Machine-learning estimates, not calculations

According to surrogate r²SCAN+rVV10, the Nb3Au(100)/Nb(100) interface has a work of separation of 4.4 J/m².
At the surrogate r²SCAN+rVV10 level, the Pt2Si3(0001)/HfSi(001) interface shows a work of separation of 3.12 J/m².
According to surrogate r²SCAN+rVV10, a Ca(111) coating on La2O3(0001) (remark: this method failed a lab check: a work of adhesion's change between two substrates) has a work of separation of 1.14 J/m².
At the surrogate r²SCAN+rVV10 level, P-62m TaN(10-10) on P-3c1 Mg4Ta2O9(0001) (remark: this method failed a lab check: work of separation) shows a work of separation of 2.17 J/m².